- In0.125Al0.75Ga0.125N/Mg0.375Cd0.25Zn0.375O on GaN(0001): ML-HSE06 with spin–orbit coupling predicted first layer's gap 3.97 eV
- Sc4Pd5Cr4 intermetallic (No. 87): ML-DFT (r2SCAN) formation energy with spin-orbit coupling -0.47 eV/atom
- strontium iridium tin germanide (SrIrSn2Ge) (No. 107): ML-DFT (r2SCAN) bulk over shear modulus 2.38
- Au2Co3Pd intermetallic (No. 190): ML-DFT (r2SCAN) interband ε2 (5 eV) 5.69
- ordered SrTe0.75Se0.25 (No. 25): ML-r2SCAN+rVV10 and r2SCAN hole polaron binding 39 meV
- Hf2HgSi2 (P4/mbm): ML-DFT (r2SCAN) states at the Fermi level 0.297 per eV per atom
- RbKNa2Li12Si4O16 (No. 87): ML-r2SCAN shifted to the HSE06 gap Abbe number 67
- Sc4RuIr3 (I4/mmm): ML-DFT (r2SCAN) Young's modulus 216 GPa
- Cd(SeH)2 (No. 164): ML-r2SCAN with spin–orbit coupling valence spin splitting 0.00 meV
- Y5Te2H5O3 (F-43m), at 300 K: ML-DFT (r2SCAN) lattice thermal diffusivity 2.55 mm²/s
- cesium rubidium radium fluoride (CsRbRaF8) (No. 62): ML-DFT (r2SCAN) elastic constant (C12) 24 GPa
- Zr12In3Si (Pmmm): ML-DFT (r2SCAN) states at the Fermi level 0.95 per eV per atom